Rough figures, taken from calculations and perturbed at random

{"compound": "4H-SiC", "space_group": "P63mc", "system": "Sc on Si's site next to Sc on Si's site", "method": "approximate HSE06", "binding energy (positive if they attract) (Fermi level at the conduction band's bottom) [eV]": -0.95}
{"compound": "monoclinic hafnium oxide", "space_group": "P2₁/c", "system": "Ba at the Hf position paired with S at the O position", "method": "approximate HSE06", "remark": "Ba_Hf–S_O(+4) may not be converged; the host may rearrange around Ba_Hf(0)", "binding energy (positive if they attract) (Ba_Hf(0) + S_O(+4) → Ba_Hf–S_O(+4)) [eV]": 3.97}
{"compound": "β-Ga2O3", "space_group": "C2/m", "system": "Mg on Ga's site next to Mg on Ga's site", "method": "approximate HSE06", "binding energy (positive if they attract) (Mg_Ga(0) + Mg_Ga(0) → Mg_Ga–Mg_Ga(0)) [eV]": -0.09}
{"compound": "wurtzite GaN", "space_group": "P63mc", "system": "C on Ga's site next to Mn on Ga's site", "method": "approximate HSE06", "binding energy (positive if they attract) (C_Ga(+1) + Mn_Ga(+2) → C_Ga–Mn_Ga(+3)) [eV]": 0.59}